## ordered NiIn<sub>0.2</sub>Al<sub>0.8</sub> in P4/mmm
ML-DFT-r2SCAN results
intraband plasma frequency: 6.49 eV

## Li3Ta2Al27Cu6Mo6 in I-4m2
ML-DFT-r2SCAN results
predicted bandgap: 0.00 eV

## YBiInRhO6 in P-1
ML-DD-r2SCANH with spin-orbit coupling results
predicted bandgap: 2.99 eV

## ordered MgTe<sub>0.5</sub>S<sub>0.5</sub> in P4/nnc
ML-DFT-HSE06 results
electronic dielectric constant: 4.54

## NiSbTe6Mo3Rh in P21
ML-DD-RSH-CAM with spin-orbit coupling results
predicted bandgap: 0.54 eV

## Bi<sub>4</sub>O<sub>3</sub>(BO<sub>3</sub>)<sub>2</sub> in P2<sub>1</sub>/c
ML-r2SCANh results
heat of formation: -1.75 eV/atom

## Zn<sub>4</sub>Hg<sub>3</sub>Sb (1 1 4) in I4/mmm
ML-DFT-r2SCAN results
E<sub>vac</sub> − E<sub>F</sub>: 4.27 eV

## Ru in Pm-3n, dilute limit of Pd doping
ML-DFT-r2SCAN results
solution energy relative to the elemental solute: 0.52 eV

## NdAlOS2 in P4/nmm, (001) surface
ML-r2SCAN+rVV10 results
remark: 4f levels left out
IP: 6.20 eV

## Cu2Hg2In in P-3m1
ML-DFT-r2SCAN results
bulk modulus B: 75 GPa

## BaMnTe<sub>2</sub> in Pnma
ML-HSE06, on the structure from r2SCAN+rVV10 results
high-frequency dielectric constant (HSE06): 6.45

## film of cubic TiRu (100) on tetragonal YB<sub>4</sub> (001)
ML-r2SCAN+rVV10 results
remark: this method failed a lab check
work of separation: 5.43 J/m^2

## In (101) on top of molybdite-structured MoO<sub>3</sub> (100)
ML-r2SCAN+rVV10 with HSE06 band edges results
n-type SBH: 0.37 eV

## In10Te4Se6S5 in Cm
ML-DFT-r2SCAN results
bulk modulus B: 20.8 GPa

## Sc dissolved in Co at 500 K
ML-DFT-r2SCAN results
Gibbs free energy of grain boundary segregation: -0.82 eV

## Zn2CS4 in Imma, C on Zn's site
ML-DD-RSH-CAM results
remark: further charges may be stable
ε(0/+1) − E<sub>v</sub>: 1.17 eV

## film of tetragonal Pd<sub>4</sub>Se (001) on tetragonal SnO<sub>2</sub> (100)
ML-r2SCAN+rVV10 results
remark: this method failed a lab check
work of separation: 1.42 J/m^2

## Ca2LaIr2 in Immm
ML-DFT-PBEsol results
bulk modulus B: 71 GPa

## C<sub>12</sub>H<sub>14</sub>O<sub>4</sub>S (1 0 0) in P2<sub>1</sub>, from the bulk band edges
ML-DFT-HSE06 results
IP: 6.04 eV

## Ni<sub>9</sub>MnO<sub>10</sub> in C2/m
ML-r2SCAN+U results
conduction-band effective mass: 0.74 mₑ

## non-crystalline Zn<sub>0.72</sub>Hf<sub>0.21</sub>Ga<sub>0.07</sub>O<sub>1.25</sub>
ML-r2SCAN+rVV10 results
remark: a learned potential made the glass
formation energy E<sub>f</sub>: -2.17 eV/atom

## single-layer SnSe supported on Pb (111)
ML-r2SCAN+rVV10 with HSE06 band edges results
remark: this method failed a lab check
n-type SBH: 0.59 eV

## film of cubic SrF<sub>2</sub> (110) on tetragonal AlInAs<sub>2</sub> (001) [zincblende (100)]
ML-r2SCAN+rVV10 results
remark: this method failed a lab check
work of separation: 0.56 J/m^2

## I41md NbAs(101) on R-3c GaF3(01-12)
ML-r2SCAN+rVV10 with HSE06 band edges results
remark: this method failed a lab check
n-type SBH: 1.28 eV

## BeGa<sub>2</sub>SiN<sub>4</sub> in I-4
ML-DFT-PBEsol results
heat of formation: -0.93 eV/atom

## stack with a mixed oxide of scandium (50%) and germanium (50%) between amorphous SiO<sub>2</sub> and amorphous HfO<sub>2</sub>
ML-DFT-r2SCAN results
remark: a learned potential made the glass; this method failed a lab check; the HfO2 is largely crystalline
ΔV<sub>th</sub>: -0.084 V

## BaGaCo<sub>3</sub>SiSe in R-3m
ML-DFT-r2SCAN results
intraband plasma frequency: 2.46 eV

## crystalline W<sub>3</sub>ZrC<sub>4</sub>/amorphous Al<sub>2</sub>O<sub>3</sub> gate stack
ML-DFT-r2SCAN results
remark: a learned potential made the glass
work per unit area to separate the interface without relaxation: 1.31 J/m^2

## BaLaCu<sub>4</sub>Ga<sub>2</sub>Si<sub>2</sub> (0 0 1) in P4/mmm
ML-DFT-r2SCAN results
E<sub>vac</sub> − E<sub>F</sub>: 1.51 eV

## Sr<sub>5</sub>GeP<sub>2</sub> in C2/c, point defect P<sub>Ge</sub>
ML-DD-RSH-CAM results
remark: further charges may be stable
ε(0/+1) − E<sub>v</sub>: 0.78 eV

## NaSr<sub>11</sub>Ti<sub>8</sub>V<sub>4</sub>N<sub>24</sub> (1 1 1) in P4mm
ML-DFT-r2SCAN results
E<sub>surf</sub>: 1.18 J/m^2

## Ta<sub>3</sub>Co<sub>2</sub>Hg<sub>2</sub> in I4/mmm
ML-DFT-r2SCAN results
intraband plasma frequency: 3.62 eV